Surrogate-model predictions

[ML-predicted hybrid DFT (HSE06)] 3C-SiC [F-43m, cubic], Mn–P defect pair (Mn(Si)–P(Si)): binding energy of the complex (positive = bound) for neutral defects = 1.29 eV